formula & theory & mass density ρ$_m$ [g/cm³] \\
\hline
Ge$_{46}$Ta$_6$Te$_{48}$ glass & an ML model of a learned potential & 5.4 \\
amorphous Si70Y30 oxide & an ML model of a learned potential & 3.1 \\
Nb$_{17}$Sb$_{39}$Se$_{33}$Te$_{11}$ glass & an ML model of a learned potential & 5.4 \\
Si$_{0.67}$Ta$_{0.24}$Sc$_{0.09}$O$_{2.075}$ glass & an ML model of a learned potential & 3.5 \\